These calculated values have been blurred a little, so none is exact

[approximate HSE06] monoclinic HfO2, tungsten in place of one hafnium atom paired with a H_i interstitial: ε(0/-1) referenced to the valence band edge = 4.81 eV
[approximate HSE06] β-Ga2O3, gallium interstitial beside calcium on the gallium site: ε(+2/0) measured down from the conduction band edge = 0.04 eV